Rough figures, taken from calculations and perturbed at random

At the approximate HSE06 level, F on O's site next to interstitial O in β-Ga2O3 (space group C2/m) (remark: the host may rearrange around F_O–O_i(+2)) shows an association energy (isolated defects minus complex) for (F_{O}-O_{i})²⁺ from F_{O}⁺ + O_{i}⁺ of -0.26 eV.